{"formula": "amorphous Al86Si14 oxynitride with 25% N", "xc": "ML-r²SCAN", "remark": "a learned potential made the glass", "static dielectric constant": 8.7}
{"formula": "a-Si₀.₇₈Zr₀.₁₆B₀.₀₆O₁.₄₈₂N₀.₃₂₅", "xc": "ML-r²SCAN", "remark": "a learned potential made the glass", "static dielectric constant": 6.11}
{"formula": "a-(Al₂O₃)₀.₅₆(B₂O₃)₀.₄₄", "xc": "ML-r²SCAN", "remark": "a learned potential made the glass", "static dielectric constant": 6.23}
{"formula": "a-(Al₂O₃)₀.₅₈₇(TeO₂)₀.₄₁₃", "xc": "ML-r²SCAN", "remark": "a learned potential made the glass", "static dielectric constant": 10.8}
{"formula": "a-(TiO₂)₀.₄₉₁(Nb₂O₅)₀.₁₇(BaO)₀.₃₃₉", "xc": "ML-r²SCAN", "remark": "a learned potential made the glass", "static dielectric constant": 20.0}
{"formula": "amorphous Hf41Y34Si14La11 oxynitride with 39% N", "xc": "ML-r²SCAN", "remark": "a learned potential made the glass", "static dielectric constant": 20.5}
{"formula": "a-Ge₂₂Sb₃₆Se₃₅S₇ (at.%)", "xc": "ML-r²SCAN", "remark": "a learned potential made the glass", "static dielectric constant": 25.4}
{"formula": "a-Ge₂₈Sb₁₅Te₅₇ (at.%)", "xc": "ML-r²SCAN", "remark": "a learned potential made the glass", "static dielectric constant": 38.8}